A machine-learned model estimated all of the following values to approximate the stated functional; they are not calculations or measurements. Some random noise has been added.

Here the binding energy (positive if they attract) (between neutral defects) for the complex formed by an interstitial Co atom and a substitutional Mo atom (Coᵢ–Mo_Si) in Si-I is given by surrogate HSE06 as 1.5 eV.
The value we adopt for the surrogate HSE06 E$_{bind}$ (neutral pair from neutral constituents, energy released on pairing) of Ni on Si's site next to interstitial Ni in diamond cubic Si (Fd-3m) is 1.4 eV.
Estimated stepwise interstitial binding energy for the complex formed when an extra boron atom between lattice sites joins a single Ga3V defect in Si (remark: all defects neutral) (surrogate HSE06): 4.6 eV.
Estimated total binding energy (energy released on assembling the neutral cluster from isolated neutral defects) for a dopant-vacancy complex of composition Mg2As2V in diamond cubic Si (surrogate HSE06): 7.3 eV.
With exchange and correlation described by surrogate HSE06, the interstitial detachment energy (cost of moving the added interstitial far from the cluster, all species neutral) for the defect in diamond cubic Si (Fd-3m) made by adding interstitial lithium to the dopant-decorated vacancy N3V is 2.4 eV.
Note that the surrogate HSE06 association energy for neutral defects (positive if bound) for a vacancy of Ge next to Ca on Si's site in zinc-blende SiGe (F-43m, an ordered alloy) is about 2.9 eV.
The surrogate HSE06 result for the binding energy of the complex for neutral pair from neutral constituents (positive means attraction) of the strontium–yttrium complex (Sr_Ge–Y_Ge) in zinc-blende Si0.5Ge0.5 (chemically ordered alloy) is about 1.24 eV.
Next is the complex formed when an extra gold atom between lattice sites joins a single SnV defect in diamond-cubic germanium, where surrogate HSE06 puts the trapping energy (energy released when the neutral cluster binds one more neutral interstitial) at about 4.1 eV.
Result for the Cd_Ge-Ru_Si complex in zinc-blende Si0.5Ge0.5 (alloy in an ordered configuration), surrogate HSE06 level, binding energy (positive if bound) for neutral defects: 0.44 eV.
This section concerns a substitutional C impurity paired with interstitial Ni in diamond cubic Si, whose E_bind (neutral defects, positive = bound) in surrogate HSE06 is about 0.6 eV.
Going by surrogate HSE06, the binding energy E_b (neutral defects, > 0 is attractive) for a defect pair of vanadium in an interstitial position and Mn in an interstitial position in zinc-blende SiGe (F-43m, alloy in an ordered configuration) should be about 1.2 eV.
